Machine-learning estimates for real and hypothetical materials.

Calculations on the Zr₃Ni/a-SiO₂ interface with ML-r2SCAN (remark: a learned potential made the glass; this method failed a lab check) yield an effective work function of 3.61 eV.
Calculations on the InW/a-HfO₂ interface with ML-r2SCAN (remark: a learned potential made the glass; this method failed a lab check) yield an effective work function of 4.00 eV.
With ML-r2SCAN, we obtain for the WNb/a-HfO₂ interface (remark: a learned potential made the glass; this method failed a lab check) an effective work function of 3.77 eV.
With ML-r2SCAN, we obtain for the Pt₃Cd/a-ZrO₂ interface (remark: a learned potential made the glass; this method failed a lab check) an effective work function of 4.68 eV.